ML estimates for real and hypothetical materials:

Calculations on C22H28I2N4O2PoS2 (space group P-1, #2) with ML-r²SCAN+rVV10 yield an E_form of -0.1 eV/atom.
With ML-r²SCAN+rVV10, we obtain for As4S3 (space group P21/m, #11) an E_form of -0.1 eV/atom.
With ML-r2SCAN, we obtain for YTiGa4Sn4 (space group Imm2, #44) an E_form of -0.2 eV/atom.
Calculations on Sr2NiTeO6 (space group P21/c) with ML-r2SCAN yield an E_form of -2.2 eV/atom.
Calculations on AlZnInSe4 (space group P63/mmc) with ML-r²SCAN+rVV10 yield an E_form of -0.7 eV/atom.
With ML-r2SCAN, we obtain for Pt3In2S2 (space group R-3m, #166) an E_form of -0.5 eV/atom.
Calculations on Ac2CoPd3 (space group P63/mmc, #194) with ML-r2SCAN yield an E_form of -0.6 eV/atom.
With ML-r²SCAN+U, we obtain for Cu2PtO3 (space group Cccm) an E_form of -0.7 eV/atom.
Calculations on FeCo3Ta3 (space group R3m, #160) with ML-r2SCAN yield an E_form of -0.1 eV/atom.
With ML-r2SCAN, we obtain for RbCr2Ga9Co2Ir9 (space group P42/nnm, #134) an E_form of -0.4 eV/atom.
Calculations on Sn3I4Br2 (space group Fdd2, #43) with ML-r²SCAN+rVV10 yield an E_form of -0.6 eV/atom.
With ML-r²SCAN+rVV10, we obtain for Cs2NaTaTe4 (space group Fddd) an E_form of -1.0 eV/atom.
Calculations on La2Ni4AuMg3 (space group P-4m2, #115) with ML-r2SCAN yield an E_form of -0.2 eV/atom.
With ML-r2SCAN, we obtain for Fe15Cu3Si4Ge8 (space group P21, #4) an E_form of 0.0 eV/atom.
With ML-r2SCAN, we obtain for Cs2PdSe2 (space group P21/c, #14) an E_form of -1.1 eV/atom.
With ML-r²SCAN+rVV10, we obtain for HfSeS (space group C2/m, #12) an E_form of -1.7 eV/atom.